Estimates, from a fitted model

For each compound: ML-estimated polycrystalline shear modulus [GPa]; ML-estimated highest phonon frequency [meV]
W1.92Co0.08C | 170 87.1
Hg3CoCl6 | 8.0 42.2
Au5PtRu2 | 49 23.7
CuO11Se2Si2Sr | 35 134
ordered Al0.5Ga0.5F3 | 54 84.9
BiNdS | 32 29.6
Fe0.97Co0.03 | 79 38.3
Nd2Si2Se7 | 21 57.5
WF4 | 23 83.9
Pt2CoZn2Ba2F18 | 21 81.9
La3Ni1.49Co0.4Sn7 | 35 26.4
Al2CeSi2 | 42 51.3
Sr3Sb2 | 19 18.7
RhNiCr | 100 31.5
Zr3Ni | 36 27.3
BaGeN2 | 44 102
Pd3Ga | 56 27.6
Bi2GaSc | 21 27.5
Re0.82Fe0.18 | 160 25.3
Li0.98Na0.02F | 47 44.0
Ga2Mg3Si3O12 | 80 127
Ga2BeO4 | 110 108
AlNb2B | 120 77.0
Gd0.96Ce0.04Ni3 | 52 33.6